Estimates, from a fitted model

# ML-estimated enthalpy of formation from the elements [eV/atom]; ML-estimated volume per atom [Å³/atom]; ML-estimated thermal conductivity κ [W m⁻¹ K⁻¹]; ML-estimated hardness [GPa]
YWN3 = -1.06 14.3 7.4 8.3
PPd2Co = -0.47 13.0 12.8 4.19
Zn2MoO5 = -1.88 13.5 2.48 4.72
Nd2TeWO7 = -2.75 14.5 1.41 6.1
RuPt3O5 = -0.69 11.7 14.8 9.0
Cr0.89Re0.11O2 = -2.11 9.8 8.4 14.2
PdSb3 = -0.28 25 12.1 3.71
P2S3 (diphosphorus trisulfide) = -0.25 23 2.91 0.53
Si2Ag2O5 = -2.12 13.5 1.67 4.69
ZrSb = -0.90 24 10.4 4.42
MgBr2(H2S)6 = -0.43 16.1 1.32 0.73
CoIn = -0.03 15.6 25.4 3.83
Si4Pd17 (F-43m) = -0.45 14.4 30.6 5.1
KLi3TaAsO7 = -2.40 12.6 1.65 4.37
Rh2Si = -0.72 13.1 13.2 8.2
NaAg9Te5 (R-3c) = -0.20 24 0.221 0.60
LaSmCo10 = -0.11 14.6 14.2 3.76
B2Se3 (boron selenide) = -0.23 22 8.7 3.00
RbSe3 = -0.57 31 0.77 0.79
TiGa = -0.48 16.0 29.7 4.24
HoTi2F9 = -3.82 15.7 2.38 4.89
ZnAs2Cl12 = -0.79 28 1.13 0.91
CdO2 = -0.84 12.4 5.7 4.20
AlBF6 = -3.51 10.9 6.8 4.37
Sr2Zn7 = -0.23 21 22.0 3.29
Be3As2 (beryllium arsenide) = -0.28 14.3 16.2 6.0
MnPF4 = -2.75 13.9 1.87 2.41
SbSCl (antimony sulfochloride) = -0.62 25 1.24 0.72
WPb5O8 = -1.49 18.0 0.96 2.45
GeO = -1.41 15.0 6.4 3.52
V2FeRh = -0.25 13.1 12.0 5.9
NaSc2 = 0.02 29 19.4 0.89